crystal & space group & functional & refractive index at 589 nm (along c) \\
\hline
CdAlAsS & R3m & ML-r²SCAN+rVV10 shifted to the HSE06 gap & 2.85 \\
In(BCl4)Cl & P4/n & ML-r²SCAN shifted to the HSE06 gap & 1.86 \\
Sr₂SnO₂Se₂ & I4/mmm & ML-r²SCAN shifted to the HSE06 gap & 2.53 \\
Ba₂TeP₉ & C2 & ML-r²SCAN+rVV10 shifted to the HSE06 gap & 3.41 \\
CsCu₂Cl₃ & Cmcm & ML-r²SCAN+rVV10 shifted to the HSE06 gap & 1.84 \\
Ra₂AlZnSb₃ & I4/m & ML-r²SCAN+rVV10 shifted to the HSE06 gap & 4.28 \\
AcHfBrO6 & P-31c & ML-r²SCAN shifted to the HSE06 gap & 1.98 \\
Y₃Br₂ClO₃ & P2₁ & ML-r²SCAN+rVV10 shifted to the HSE06 gap & 1.94 \\
CaGeO₂(OH)₂ & Cc & ML-r²SCAN shifted to the HSE06 gap with spin–orbit coupling & 1.71 \\
CsNa₂TeCl & Cmcm & ML-r²SCAN+rVV10 shifted to the HSE06 gap & 1.98 \\
AgCrMnF₆ & P4₂nm & ML-r²SCAN shifted to the HSE06 gap & 1.63 \\
bismuth oxychloride & P4/nmm & ML-r²SCAN+rVV10 shifted to the HSE06 gap & 2.31 \\
Ag₂TeS₃ & Cmc2₁ & ML-r²SCAN+rVV10 shifted to the HSE06 gap & 2.88 \\
Al₂Ca₂O₅ & Pbam & ML-r²SCAN shifted to the HSE06 gap & 1.78 \\
NaAlSe₂ & I4/mcm & ML-r²SCAN shifted to the HSE06 gap with spin–orbit coupling & 2.50 \\
Ba₃SrPdO₆ & R3̄c & ML-r²SCAN shifted to the HSE06 gap & 2.24 \\
Sn₃GeBi₄O₁₆ & P1 & ML-r²SCAN+U shifted to the HSE06 gap & 2.41 \\
Fr₂Cr₃TeS₇ & P2₁/m & ML-r²SCAN+rVV10 shifted to the HSE06 gap & 2.92 \\
RbHgVF₆ & Imma & ML-r²SCAN+U shifted to the HSE06 gap & 1.55 \\
Rb₃TeS₂ & P6̄2m & ML-r²SCAN+rVV10 shifted to the HSE06 gap & 2.48 \\
PbAgScS₃ & Pnma & ML-r²SCAN shifted to the HSE06 gap & 3.26 \\
LiBiOSe & P4/nmm & ML-r²SCAN shifted to the HSE06 gap with spin–orbit coupling & 3.76 \\
Sr₄CuO₅ & C2/m & ML-r²SCAN shifted to the HSE06 gap & 1.93 \\
C₁₂H₁₂ZnO₆ & C222₁ & ML-r²SCAN+rVV10 shifted to the HSE06 gap & 1.79 \\